Machine-learning estimates, not calculations

## SrSn(111)/CuGaSe2(110) interface
ML-r2SCAN+rVV10 results
remark: this method failed a lab check: work of separation
work of separation: 1.16 J/m²

## Ru(10-10)/Na2Te(110) interface
ML-r2SCAN+rVV10 results
remark: this method failed a lab check: work of separation
work of separation: 1.49 J/m²

## P4/mmm MnPt(110) on I4/mmm Th2N2Te(103)
ML-r2SCAN+rVV10 results
remark: this method failed a lab check: work of separation
work of separation: 1.77 J/m²

## Fm-3m CoSi2(111) on Pm-3m LaMg(110)
ML-r2SCAN+rVV10 results
work of separation: 2.95 J/m²

## Cu3Au(111) on Si-terminated Mo5Si3(110)
ML-r2SCAN+rVV10 results
remark: this method has passed no lab check, and failed one on pairs that react
work of separation: 2.68 J/m²

## AuBr(001)/KI(110) interface
ML-r2SCAN+rVV10 results
work of separation: 0.15 J/m²

## Ru(0001)/trigonal SiO2(10-11) interface
ML-r2SCAN+rVV10 results
remark: this method failed a lab check: work of separation
work of separation: 2.36 J/m²

## Pm-3n Nb3Au(100) on P-6m2 LiPd(10-11)
ML-r2SCAN+rVV10 results
work of separation: 3 J/m²